Machine-learning estimates for materials that may not exist.

| Compound | Space group | System | Method | Remark | Result |
|---|---|---|---|---|---|
| BBaOx glass (B:Ba = 53:47) | - | - | ML-r²SCAN+rVV10 | a learned potential made the glass | formation energy -2.94 eV/atom |
| La2CoB10 | Pbam | (201) surface | ML-RPBE | - | adsorption energy of H by RPBE -0.68 eV |
| Re in Cu at 900 K | - | - | ML-r²SCAN | - | free energy of segregation to grain boundaries -0.26 eV |
| SrCa4S5 | C2/m | Sr vacancy | ML-DD-RSH-CAM | further charges may be stable | transition level above valence band (0/-1) 1.14 eV |